Surrogate-model predictions for materials that may not exist (not simulated directly):

With ML-HSE06, we obtain for Mn3 Na1 O12 P3 (Ima2, orthorhombic) an estimated smallest valence-to-conduction band separation at the same k-point of 1.31 eV.
Calculations on Bi3Ga3Sb2O12 (Ia-3d) with ML-r²SCAN yield an estimated smallest valence-to-conduction band separation at the same k-point of 2.18 eV.